# Neural-network predictions for known or invented materials (not simulated directly)

ML-r²SCAN run on O9 Pt2 Sr5 (space group P321) finished: energy separation to the next conduction band = 0.00 eV